# Surrogate-model predictions

crystal, symmetry, case, functional, remark, (0/-1) thermodynamic transition level above the valence band edge [eV]
InAsS4, I-4, molybdenum substitutional on arsenic (MoAs), ML-hybrid DFT (HSE06), further charges may be stable, 2.34
Cs2UO2(P2O7), Pmmn, hydrogen interstitial (H_i), ML-DD-RSH-CAM, further charges may be stable, 6.24
SrAl4O7, C2/c, samarium substitutional on strontium (SmSr), ML-DD-RSH-CAM, further charges may be stable; 4f levels left out, 7.51
Mg2Sn2AsP3, C2, vacant phosphorus site (VP), ML-DD-RSH-CAM, further charges may be stable, 1.23
cubic BN, -, magnesium substitutional on boron (MgB), ML-hybrid DFT (HSE06), further charges may be stable, 0.62
Ag2TbAlTe4, I-4, vacant silver site (VAg), ML-DD-RSH-CAM, further charges may be stable; 4f levels left out, 0.07
NaZn3BSe5, P1, sodium on the zinc site (NaZn), ML-hybrid DFT (HSE06), further charges may be stable, 0.34
Sc3Bi3PtS11, P31m, Bi vacancy, ML-r²SCAN+rVV10 with HSE06 band edges, further charges may be stable, 0.41
MgTi2O2(PO4)2, P21/c, silver substitutional on titanium (AgTi), ML-r²SCAN with HSE06 band edges, further charges may be stable, 2.32
Cu2MnGeSe4, Pmn21, germanium on the copper site (GeCu), ML-r²SCAN with HSE06 band edges, further charges may be stable, 1.20
MgSnAs2, I-42d, Mg vacancy, ML-hybrid DFT (HSE06), further charges may be stable, 0.54
GeO2, Pbcn, carbon substitutional on oxygen (CO), ML-hybrid DFT (HSE06), further charges may be stable, 3.06
In4As3P, Pmm2, tungsten substitutional on phosphorus (WP), ML-r²SCAN+rVV10 with HSE06 band edges, further charges may be stable, 0.54
GeS7, P-43m, iron substitutional on germanium (FeGe), ML-r²SCAN with HSE06 band edges, further charges may be stable, 1.36
Ag2Al2TeSe3, C2, nitrogen substitutional on selenium (NSe), ML-r²SCAN+rVV10 with HSE06 band edges, further charges may be stable, 0.18
HgInGaS4, I-4, vacant gallium site (VGa), ML-hybrid DFT (HSE06), further charges may be stable, 1.33
luzonite-type InGa3N4, -, zinc substitutional on indium (ZnIn), ML-DD-RSH-CAM, further charges may be stable, 0.54
SnV4O12, Pmn21, vacant oxygen site (Va_O), ML-hybrid DFT (HSE06), further charges may be stable, 3.29
BaZn(CO3)F2, P63/m, Cu on Zn's site, ML-hybrid DFT (HSE06), further charges may be stable, 3.97
BaAgSeF, P4/nmm, calcium substitutional on barium (CaBa), ML-DD-RSH-CAM, further charges may be stable, 2.85
Cu2Al2Te3S, C2, nitrogen substitutional on tellurium (NTe), ML-hybrid DFT (HSE06), further charges may be stable, 0.04
BaLa2PtO5, P4/mbm, manganese substitutional on lanthanum (MnLa), ML-r²SCAN with HSE06 band edges, further charges may be stable, 1.48
IrBiSe, Pbca, Bi vacancy, ML-hybrid DFT (HSE06), further charges may be stable, 0.72
zinc-blende MgTe, -, oxygen substitutional on tellurium (OTe), ML-r²SCAN+rVV10 with HSE06 band edges, further charges may be stable, 2.89
BaLaCuTe3, Cmcm, vacant barium site (VBa), ML-hybrid DFT (HSE06), further charges may be stable, 0.07
Ba2Ge, Pnma, yttrium substitutional on barium (YBa), ML-r²SCAN with HSE06 band edges, further charges may be stable, 0.53
Ni5SiO8, C2/m, interstitial oxygen (O_i), ML-hybrid DFT (HSE06), further charges may be stable, 1.51
KNa2NpO5, Immm, K vacancy, ML-DD-RSH-CAM, further charges may be stable, 1.88
Ga3YN4, Cm, magnesium substitutional on gallium (MgGa), ML-hybrid DFT (HSE06), further charges may be stable, 0.54
BaAl2O(BO3)2, R32, potassium substitutional on barium (KBa), ML-r²SCAN with HSE06 band edges, further charges may be stable, 1.50
Mg6SeS5, C2/m, nitrogen substitutional on sulfur (NS), ML-r²SCAN with HSE06 band edges, further charges may be stable, 0.49
BaSi2O5, Pnma, N on O's site, ML-hybrid DFT (HSE06), further charges may be stable, 2.53